# Approximate values from a learned model (not calculations)

When amorphous P38Sb27Te21Se14 is calculated with ML-r2SCAN+rVV10 (remark: a learned potential made the glass), the density is 4.9 g/cm³.
We ran ML-r2SCAN+rVV10 on melt-quenched amorphous Ag31Ge50Te19 (at.%) (remark: a learned potential made the glass) and found that its density is 6.7 g/cm³.
We ran ML-r2SCAN+rVV10 on melt-quenched amorphous HfO2–ZrO2–Y2O3–SrO (45.8 mol% HfO2, 27.9 mol% ZrO2, 11.7 mol% Y2O3, 14.5 mol% SrO) (remark: a learned potential made the glass) and found that its density is 6.9 g/cm³.
We ran ML-r2SCAN+rVV10 on melt-quenched amorphous Sn13Te33Se54 (at.%) (remark: a learned potential made the glass) and found that its density is 5.1 g/cm³.
When amorphous W58Y42 is calculated with ML-r2SCAN meta-GGA (remark: a learned potential made the glass), the density is 10.6 g/cm³.
When a-Fe61Mn28Zr11 (at.%) is calculated with ML-r2SCAN meta-GGA (remark: a learned potential made the glass), the density is 7.1 g/cm³.
We ran ML-r2SCAN+rVV10 on melt-quenched amorphous SnO2–GeO2–WO3–Al2O3 (46.9 mol% SnO2, 31.6 mol% GeO2, 19.4 mol% WO3, 2 mol% Al2O3) (remark: a learned potential made the glass) and found that its density is 5.6 g/cm³.
We ran ML-r2SCAN meta-GGA on melt-quenched amorphous Zr32Al14N54 (at.%) (remark: a learned potential made the glass) and found that its density is 5.1 g/cm³.